However they are worded, all statements below give machine-learned estimates of the named method's results, not calculations or measurements. Some random noise has been added.

Density functional theory with ML-DFT-HSE06 puts the binding energy Eb (neutral pair from neutral constituents, positive if bound) for the Br_Ge-Cd_Ge complex in zinc-blende Si0.5Ge0.5 (ordered mixed crystal) at 1.7 eV.
For a system consisting of substitutional gallium on the Si site at the Si(001) face beneath a layer of ZrGe2 (remark: an idealized interface), the ML-DFT-r2SCAN segregation energy (energy change on moving the dopant from inside the semiconductor to its most stable interface site) is -0.73 eV.
Applied to a defect pair of substitutional oxygen and substitutional aluminum (O_Ge–Al_Ge) in Ge, ML-DFT-HSE06 gives the binding energy (positive if they attract) (between neutral defects) as 2.0 eV.
Method: ML-DFT-HSE06; property: stepwise interstitial binding energy; structure: a single chlorine interstitial held at the Al3V cluster in diamond cubic Si (Fd-3m) (remark: all defects neutral); value: 5.2 eV.
For a Sr atom occupying a Si lattice site paired with a Pd atom occupying a Si lattice site in zinc-blende Si0.5Ge0.5 (ordered mixed crystal), the binding energy E_b for neutral defects (positive = bound) at the ML-DFT-HSE06 level of theory is about 1.3 eV.
Question: For the sulfur interstitial at the buried interface of VNi2Ga-covered SiGe(110) (remark: an idealized interface), what is the segregation energy (dopant energy at the best interface site minus that inside the semiconductor) in ML-DFT-r2SCAN? Answer: -1.5 eV.
In the ML-DFT-r2SCAN description of the NiAl(110)/HfN(001) boundary decorated with 5.5 sulfur atoms per square nanometre (remark: not checked against measurements), the work of adhesion (energy per area to part the interface into relaxed surfaces, leaving the impurity where the energy is lower) is 0.69 J/m².
The ML-DFT-HSE06 binding energy (neutral pair from neutral constituents, energy cost of separating the pair) for Cd on Ga's site next to Mg on In's site in CuAu-I ordered InGaAs2 (P-4m2, an ordered alloy) is 0.53 eV.
Modelling the NiAl(110)/WSi-terminated W5Si3(110) interface after the addition of boron impurities at 6.0e14 cm⁻² (remark: not checked against measurements) with ML-DFT-r2SCAN, one finds that the film-substrate work of separation (including relaxation, with the impurity remaining on the surface where it is more stable) is 2.84 J/m².
With ML-DFT-HSE06, the binding energy (positive if they attract) (between neutral defects) for Mg on Ge's site next to interstitial C in diamond-cubic Ge (Fd-3m) is 2.0 eV.
Note that the ML-DFT-HSE06 E_b (positive = bound) for neutral pair from neutral constituents for a defect pair of carbon at the oxygen position and magnesium at the hafnium position (CO–MgHf) in HfSiO₄ (hafnium orthosilicate) (I4₁/amd) is 3.34 eV.
